Surrogate-model predictions

We ran surrogate r2SCAN+rVV10 on cubic Co2MnSi(211) deposited on hexagonal AuSn(0001) and found that its interfacial work of separation is 2.7 J/m2.

We ran surrogate r2SCAN+rVV10 on orthorhombic Li2PdO2(011) deposited on rhombohedral RbTmO2(0001) and found that its interfacial work of separation is 0.4 J/m2.